Values estimated by a neural network for possibly hypothetical materials.

[ML-r²SCAN] crystalline Al3Ta on amorphous Al2O3 with 4.5 O/nm² between them (remark: a learned potential made the glass): ideal work of separation with unrelaxed surfaces = 1.99 J/m²
[ML-r²SCAN+rVV10] Rb₂LiGdBr₆ (Fm-3m, cubic): effective mass (holes) = 1.48 m0
[ML-r²SCAN with HSE06 band edges] CdSnF6 (P42/n), Cd on F's site (remark: further charges may be stable): trap level Et − Ev (0/-) = 5.48 eV
[ML-HSE06 with spin–orbit coupling] InAs/InGaAs (In fraction 0.5625) heterostructure, pseudomorphic on InAs(001) (remark: this method failed a lab check): valence band lineup (InAs measured from In₀.₅₆₂₅Ga₀.₄₃₇₅As) = -0.14 eV
[ML-r²SCAN] OAl₃ (P2₁/m, monoclinic): bulk modulus K = 99 GPa
[ML-r²SCAN+rVV10] TlS(11-1) (C2/c, monoclinic): γ_surf = 0.34 J/m²
[ML-r²SCAN] YSc2Al9 (P-3m1): shear modulus = 60 GPa
[ML-r²SCAN] TiB contact to β-Ga₂O₃ (010): interfacial energy = -0.27 J/m²
[ML-r²SCAN+U] Ni₄AtIO₁₂ (C2/c, monoclinic): bulk modulus K = 124 GPa
[ML-r²SCAN with HSE06 band edges] Ga₃Se₄ (Pnma, orthorhombic), Br_Se defect (remark: further charges may be stable): trap level Et − Ev (0/-) = 1.66 eV
[ML-r²SCAN] Pd₁₇S₁₅(110) (Pm-3m, cubic): DFT-r2SCAN H₂O adsorption energy = -0.72 eV
[an ML model of a dielectric-dependent hybrid with spin–orbit coupling] β-Al1.25Ga0.75O3/β-In0.5Ga1.5O3 on β-Al1.25In0.5Ga0.25O3(−201) (remark: this method failed a lab check): conduction band lineup (β-In₀.₅Ga₁.₅O₃ measured from β-Al₁.₂₅Ga₀.₇₅O₃) = -1.15 eV
[ML-r²SCAN] NbAuCo2 (Pmc21): E_form = -0.01 eV per atom
[ML-r²SCAN] HfRhGe2 (Pbam): estimated E_gap = 0.00 eV
[ML-r²SCAN with HSE06's shift] non-crystalline Hf₀.₇₉Al₀.₂₁O₁.₈₉₅ (remark: a learned potential made the glass; this method failed a lab check): estimated optical gap E_opt from Tauc extrapolation = 5.57 eV
[ML-HSE06] Li2Pt(IO3)6 (P3), F on O's site (remark: further charges may be stable): trap level Et − Ev (+/0) = 2.30 eV
[ML-r²SCAN] crystalline V on amorphous SiO2 (remark: a learned potential made the glass): ideal work of separation with unrelaxed surfaces = 2.91 J/m²
[ML-r²SCAN with hybrid band edges] a-Zr₀.₈Nd₀.₂O₁.₉ on a 4H-SiC substrate (remark: a learned potential made the glass; this method failed a lab check; 4f levels left out): conduction band lineup (Zr₀.₈Nd₀.₂O₁.₉ measured from 4H-SiC) = 0.29 eV
[ML-PBEsol] LiRhHg₂(010) (Cmme, orthorhombic): γ_surf = 0.61 J/m²
[ML-r²SCAN] FeTaN2 (P63/mmc), neutral N vacancy, N-rich: formation energy = 1.91 eV
[ML-r²SCAN+rVV10] rock salt-structured NbC (110) covered by Sn (100) (remark: this method failed a lab check): work of separation = 2.42 J/m²
[ML-HSE06 with spin–orbit coupling] InAsP (P fraction 0.875)/In₀.₈₁₂₅Al₀.₀₆₂₅Ga₀.₁₂₅As heterostructure, pseudomorphic on InP(001) (remark: this method failed a lab check): valence band lineup (InAs₀.₁₂₅P₀.₈₇₅ measured from In₀.₈₁₂₅Al₀.₀₆₂₅Ga₀.₁₂₅As) = -0.42 eV
[ML-r²SCAN] Nb, dilute Mn dopant: solution enthalpy referenced to the pure solute element = 0.19 eV
[ML-r²SCAN+rVV10] bilayer CuSBr (remark: this method failed a lab check): work of separation = 0.298 J/m²
[ML-HSE06 with spin–orbit coupling] In0.125Ga0.875As0.375P0.625/In0.1875Al0.8125As0.1875P0.8125 on AlP(001) (remark: this method failed a lab check): valence band lineup (In₀.₁₂₅Ga₀.₈₇₅As₀.₃₇₅P₀.₆₂₅ measured from In₀.₁₈₇₅Al₀.₈₁₂₅As₀.₁₈₇₅P₀.₈₁₂₅) = 0.59 eV
[ML-r²SCAN+rVV10] Ce₂ZrS₅ (Pnma, orthorhombic): αV/3 at 300 K = 11.3 ppm/°C
[ML-r²SCAN] non-crystalline Hf₀.₅₉Y₀.₄₁O₁.₇₉₅ (remark: a learned potential made the glass): static dielectric constant ε0 = 19.3
[ML-r²SCAN] SmMoO₄Cl (C2/m, monoclinic): high-frequency relative permittivity = 3.42
[ML-r²SCAN with HSE06 band edges] BeSiAsP (I2₁2₁2₁, orthorhombic), Si_Be defect, at the chemical potential limit most favorable to the defect (remark: further charges may be stable): defect formation energy at mid-gap = 0.89 eV
[ML-r²SCAN] Ta₂PdTe₄(10-11) (P-3m1, trigonal): work function = 4.82 eV
[ML-r²SCAN] Sc₃TcAl₂ (Cmmm, orthorhombic): bulk modulus K = 100 GPa
[ML-GW (G0W0 from r²SCAN)] Ba4CaO5 (I4/m): estimated E_gap = 3.95 eV